A fitted model's guesses for materials that may not exist:

With ML-r²SCAN, we obtain for Sc4Mg3Al [P4/mmm] a minimum plasma energy ħω_p of 2.57 eV.
Calculations on intermetallic Y2ZrAg [No. 123] with ML-r²SCAN yield a minimum plasma energy ħω_p of 2.90 eV.
Calculations on intermetallic Fe5Ir [No. 189] with ML-r²SCAN yield a minimum plasma energy ħω_p of 4.37 eV.
With ML-r²SCAN, we obtain for Ba2RhPt3As4 [P-4m2] a minimum plasma energy ħω_p of 1.77 eV.
Calculations on intermetallic La2Mg2Ni4Be [No. 139] with ML-r²SCAN yield a minimum plasma energy ħω_p of 3.30 eV.
Calculations on WNb4Ta3Ti2S16 [No. 59] with ML-r2SCAN+rVV10 yield a minimum plasma energy ħω_p of 0.60 eV.
With ML-r²SCAN, we obtain for BaGe13Si17P [No. 1] a minimum plasma energy ħω_p of 0.86 eV.
Calculations on intermetallic Zn2PtIn [No. 99] with ML-r²SCAN yield a minimum plasma energy ħω_p of 6.21 eV.
Calculations on magnesium cobalt silicide (MgCo3Si2) [No. 191] with ML-r²SCAN yield a minimum plasma energy ħω_p of 2.80 eV.
Calculations on intermetallic PdPtZn6 [No. 123] with ML-r²SCAN yield a minimum plasma energy ħω_p of 7.78 eV.
With ML-r²SCAN, we obtain for intermetallic Sr2Ca3MgPd7 [No. 10] a minimum plasma energy ħω_p of 3.03 eV.
Calculations on Ti7Sc2B4N4O5 [No. 83] with ML-r²SCAN yield a minimum plasma energy ħω_p of 1.63 eV.
Calculations on Li2Sc6As3Te [No. 12] with ML-r2SCAN+rVV10 yield a minimum plasma energy ħω_p of 1.66 eV.
Calculations on BaAuZn2Si [I4mm] with ML-r²SCAN yield a minimum plasma energy ħω_p of 4.52 eV.
With ML-r2SCAN+rVV10, we obtain for CsRb2Hf4Ti6S20 [Amm2] a minimum plasma energy ħω_p of 0.04 eV.
With ML-r²SCAN, we obtain for intermetallic LaIrGa5 [No. 123] a minimum plasma energy ħω_p of 3.89 eV.
Calculations on intermetallic Mn6CoRh [No. 123] with ML-r²SCAN yield a minimum plasma energy ħω_p of 3.06 eV.
Calculations on SnSc3DyLi4Ge3 [No. 143] with ML-r²SCAN yield a minimum plasma energy ħω_p of 0.75 eV.
Calculations on chromium iridium silicide (CrIrSi) [No. 189] with ML-r²SCAN yield a minimum plasma energy ħω_p of 1.17 eV.
With ML-r²SCAN, we obtain for intermetallic NiAuAl6 [No. 113] a minimum plasma energy ħω_p of 5.45 eV.
Calculations on Y2Zn5Al3 [P-4m2] with ML-r²SCAN yield a minimum plasma energy ħω_p of 4.70 eV.
Calculations on AlHf2Co3 [I4] with ML-r²SCAN yield a minimum plasma energy ħω_p of 2.06 eV.
With ML-r²SCAN, we obtain for calcium cobalt nickel arsenide (CaCoNiAs2) [No. 119] a minimum plasma energy ħω_p of 3.77 eV.
With ML-r2SCAN+rVV10, we obtain for tantalum nickel sulfide (Ta2NiS6) [No. 9] a minimum plasma energy ħω_p of 0.04 eV.